Read every value below as a machine-learned estimate of what the stated method would give, not as a calculation or measurement. Some random noise has been added.

What does ML-predicted DFT-r2SCAN give for the interfacial segregation energy (energy at the preferred interface site, taking the semiconductor interior as zero) of the Hf interstitial at the SiGe(100) face beneath a layer of a-Nb0.9Ti0.1O2.45 (remark: an idealized interface; a learned potential made the glass)? -5.9 eV.
With the ML-predicted DFT-r2SCAN functional, the dopant segregation energy (best interface site relative to the semiconductor interior, negative if the interface is preferred) for the V3Ir/Si(100) interface with one Sc atom in an interstitial position (remark: an idealized interface) works out to about -2.9 eV.
Based on ML-predicted DFT-r2SCAN, the bulk-to-interface transfer energy (dopant energy at the best interface site minus that in the semiconductor) for Se substituting for Si at the TiAl/SiGe(110) interface (remark: an idealized interface) is estimated at about -2.4 eV.
For Sn on the Si sublattice at the plane of contact between TiAl and SiGe(110) (remark: an idealized interface), the interface segregation energy (referenced to the dopant inside the semiconductor, negative if the best interface site attracts it) expected from ML-predicted DFT-r2SCAN is about -0.1 eV.
System: a single In atom replacing Si sitting between the a-ZrO1.71N0.19 film and the SiGe3(001) surface (remark: an idealized interface; a learned potential made the glass); functional: ML-predicted DFT-r2SCAN; segregation energy per dopant atom: -0.4 eV.
The ML-predicted DFT-r2SCAN value of the best-site segregation energy for an interface between La3In and SiGe(110) containing a single Al atom replacing Si (remark: an idealized interface) is -0.74 eV.
For one Co atom in an interstitial position where Y5Si3 meets Ge(100) (remark: an idealized interface), ML-predicted DFT-r2SCAN gives the segregation energy (best interface site versus semiconductor bulk, negative values favour pile-up) as -2.5 eV.
In the case of an extra Co atom between lattice sites where Hf5Ge3 meets Si(100) (remark: an idealized interface), the interface segregation energy (referenced to the dopant inside the semiconductor, negative if the best interface site attracts it) from ML-predicted DFT-r2SCAN is about -2.12 eV.
ML-predicted DFT-r2SCAN segregation energy per dopant atom for interstitial Mn sitting between the ErSb film and the Si(110) surface (remark: an idealized interface): -1.83 eV.
For reference, the ML-predicted DFT-r2SCAN bulk-to-interface transfer energy (dopant energy at the best interface site minus that in the semiconductor) for the Hf interstitial at the Pd/Si(100) interface (remark: an idealized interface) is about -2.9 eV.
With exchange and correlation described by ML-predicted DFT-r2SCAN, the dopant segregation energy for Al on the Si sublattice located at the Si(100)/TaNi3 boundary (remark: an idealized interface) is about -1.0 eV.
The segregation energy per atom (most stable interface position minus a position inside the semiconductor) for a single Na interstitial in the interfacial region of V/Si(110) (remark: an idealized interface), according to ML-predicted DFT-r2SCAN, is -2.08 eV.
In the ML-predicted DFT-r2SCAN description of a substitutional Zn atom at the Si(111) face beneath a layer of NbAu2 (remark: an idealized interface), the segregation energy is -1.44 eV.
In the ML-predicted DFT-r2SCAN description of the Cl_i defect where a-Nb2O5 meets Si(100) (remark: an idealized interface; a learned potential made the glass), the interfacial segregation energy (energy at the preferred interface site, taking the semiconductor interior as zero) is about -5.2 eV.
System: Mo at an interstitial site at the plane of contact between Pt2Si (ThH2 type) and SiGe(100) (remark: an idealized interface); functional: ML-predicted DFT-r2SCAN; dopant segregation energy (positive if the dopant prefers the semiconductor interior to every interface site): -0.2 eV.
ML-predicted DFT-r2SCAN predicts the interface segregation energy (referenced to the dopant inside the semiconductor, negative if the best interface site attracts it) for MgIn on Si(100) with the Nb_i defect at the interface (remark: an idealized interface) to be -1.60 eV.
